| Formula | Method | Interfacial distance [angstrom] |
|---|---|---|
| Au (111)/rock salt-type BaO (001) | ML-r2SCAN+rVV10 | 2.91 |
| V(110) on Hf-ended HfB2(0001) (aluminium diboride structure) | ML-r2SCAN+rVV10 | 2.53 |
| Ca(111) on KBr(001) (rock salt structure) | ML-r2SCAN+rVV10 | 3.37 |
| In (101)/rock salt-type KCl (001) | ML-r2SCAN+rVV10 | 3.50 |
| NiAl (110)/Si-terminated X1 oxyorthosilicate-type La2SiO5 (010) | ML-r2SCAN+rVV10 | 1.99 |
| Ni (111)/Ti-terminated Mn5Si3-type Ti5Si3 (0001) | ML-r2SCAN+rVV10 | 1.35 |
| Re (0001)/ζ-Fe2N-type W2C (111) | ML-r2SCAN+rVV10 | 1.66 |
| Ba (110)/rhombohedral oxyfluoride-type YOF (0001) | ML-r2SCAN+rVV10 | 2.51 |
| La (111)/valentinite-type Sb2O3 (100) | ML-r2SCAN+rVV10 | 2.42 |
| Pd (001)/fluorite-type CoSi2 (111) | ML-r2SCAN+rVV10 | 1.61 |
| Ag(001) on SiO2(001) (α-cristobalite structure) | ML-r2SCAN+rVV10 | 1.37 |
| Sr (001)/Sr-terminated orthorhombic perovskite-type SrZrO3 (010) | ML-r2SCAN+rVV10 | 2.48 |
| Mg (0001)/TiSi2 (010) (C49 type) | ML-r2SCAN+rVV10 | 1.94 |
| K(110) on Sn-ended CaSnO3(010) (orthorhombic perovskite structure) | ML-r2SCAN+rVV10 | 1.65 |
| Al (001)/ZrO2 (001) (baddeleyite type) | ML-r2SCAN+rVV10 | 1.50 |
| Bi (0001)/B-type pentoxide-type Ta2O5 (100) | ML-r2SCAN+rVV10 | 2.69 |
| Sn (100)/GeO2 (0001) (quartz type) | ML-r2SCAN+rVV10 | 3.31 |
| Rh (111)/Ti-terminated 211 MAX-type Ti2AlC (0001) | ML-r2SCAN+rVV10 | 2.20 |
| Rh (001)/rock salt-type VC (110) | ML-r2SCAN+rVV10 | 1.60 |
| Y(0001) on BeAl2O4(100) (olivine structure) | ML-r2SCAN+rVV10 | 1.91 |
| Pd(111) on NiGe(111) (MnP structure) | ML-r2SCAN+rVV10 | 1.82 |
| Ba(110) on CoO-ended PtCoO2(01−11) (delafossite structure) | ML-r2SCAN+rVV10 | 1.46 |
| TiN (001)/B-terminated aluminium diboride-type NbB2 (0001) | ML-r2SCAN+rVV10 | 2.25 |
| Al3Sc (111)/rutile-type SnO2 (110) | ML-r2SCAN+rVV10 | 1.31 |